At the ML-r2SCAN+rVV10 level, Sr4GeP4 in P-43n shows an isotopically pure average lattice thermal conductivity at 300 K (r2SCAN, BTE) of 3.4 W m-1 K-1.

According to ML-r²SCAN, K2ZnO(O2) in Cmc21 (at 300 K) has a lattice thermal conductivity without isotope scattering of 1.83 W m-1 K-1.

According to ML-r²SCAN, MgAlVS4 in C2/c (temperature: 300) has an isotopically pure average lattice thermal conductivity at 300 K (r2SCAN, BTE) of 8.7 W m-1 K-1.

At the ML-r²SCAN level, Mg2BeSeS2 in Cmc21 shows an isotopically pure average lattice thermal conductivity at 300 K (r2SCAN, BTE) of 14.9 W m-1 K-1.